| formula | symmetry | system | method | result |
|---|---|---|---|---|
| AgAsS3 | C2/c | - | ML-r²SCAN | shear modulus G 8 GPa |
| CaSr5Te6 | P6_1 | - | ML-r²SCAN | static k value 11 |
| monoclinic Ca3V2O8(100)/tetragonal BiOF(001) interface | - | - | ML-r2SCAN+rVV10 with HSE06 band edges | valence-band edge of the film above that of the substrate 0.0 eV |
| Cu2PuV2S6·8H2O(10-1) surface | C2/c | from the bulk band edges | ML-HSE06 | E_vac − E_VBM 6.1 eV |
| MoMgB4 | Pmmm | - | ML-r²SCAN | shear modulus G 199 GPa |
| Mg4OSe3(110) surface | Pmn2_1 | - | ML-r²SCAN | specific surface energy 0.6 J/m2 |
| ZnScPO(001) surface | P4/nmm | - | ML-r²SCAN | specific surface energy 0.8 J/m2 |
| SnCd2SiN4(010) surface | Pc | - | ML-r2SCAN+rVV10 | E_vac − E_VBM 5.1 eV |
| BiSnTe2 | Pmna | (001) surface | ML-r2SCAN+rVV10 | specific surface energy 0.3 J/m2 |
| glassy Al2O3-TiO2-Ta2O5-SiO2 (molar ratio 23.2:46.5:17.6:12.7) | - | - | an ML model of a learned potential | mass density (ρ) 4.6 g/cm^3 |
| ordered Sr0.5Ca0.5O2 | C2/m | neutral oxygen vacancy, oxygen-rich environment | ML-r²SCAN | E_form 0.5 eV |
| AuGa2/InGaAs2(001) stack | - | - | ML-r²SCAN | interfacial energy γ 0.6 J/m2 |